A fitted model's guesses for real and hypothetical materials (not simulated directly)

Sc$_{4}$Ge$_{4}$Bi$_{2}$O$_{17}$ (Pnc2); ML-hybrid DFT (HSE06); sub-bandgap reflectance 0.110
kosmochlor (CrNaSi$_{2}$O$_{6}$); ML-hybrid DFT (HSE06); sub-bandgap reflectance 0.074
mercury indium sulfide (HgIn$_{2}$S$_{4}$) (I$\bar{4}$); ML-DFT (r2SCAN); sub-bandgap reflectance 0.183
Fr3RbTe2 (P-4m2); ML-r2SCAN+rVV10 and HSE06; sub-bandgap reflectance 0.096
RuMoZr$_{4}$Ba$_{6}$O$_{18}$ (P$\bar{1}$); ML-r2SCAN+U and HSE06; sub-bandgap reflectance 0.143
thallium gallium vanadium oxide (Tl$_{3}$GaV$_{2}$O$_{8}$) (C2/c); ML-r2SCAN+U and HSE06; sub-bandgap reflectance 0.125
thulium cobaltite (Pnma); ML-hybrid DFT (HSE06); sub-bandgap reflectance 0.161
Cu2GaAlS4 (P21); ML-r2SCAN and r2SCAN+rVV10; sub-bandgap reflectance 0.192
AcRhO3 (P-1); ML-hybrid DFT (HSE06); sub-bandgap reflectance 0.177
BaMg2Ga4Se2O15 (P63/mmc); ML-hybrid DFT (HSE06); sub-bandgap reflectance 0.088
RbGeBr$_{3}$ (Pnma); ML-hybrid DFT (HSE06); sub-bandgap reflectance 0.112
Tl6WO12 (R-3); ML-hybrid DFT (HSE06); sub-bandgap reflectance 0.173
beta-Cd$_{3}$TeO$_{6}$; ML-hybrid DFT (HSE06); sub-bandgap reflectance 0.108
Mg$_{2}$NCl (Pna2$_{1}$); ML-DFT (r2SCAN); sub-bandgap reflectance 0.094
Ag3Ga2AlTe6 (I-4); ML-DFT (r2SCAN); sub-bandgap reflectance 0.252
rubidium chromium nickel iodide (Rb$_{2}$CrNi$_{2}$I$_{8}$) (P2$_{1}$2$_{1}$2$_{1}$); ML-r2SCAN+U+rVV10 and HSE06; sub-bandgap reflectance 0.113